# Learned estimates of DFT results for materials that may not exist (not simulated directly)

ML-HSE06 on a learned potential's paths run on Na2ZnGeO4 (Pna21), Ge vacancy hopping, ion charge: 3, path: the easiest finished: migration barrier Em = 1.6 eV
ML-r2SCAN meta-GGA run on ScZr11N16 (C2/m) finished: shear modulus = 105 GPa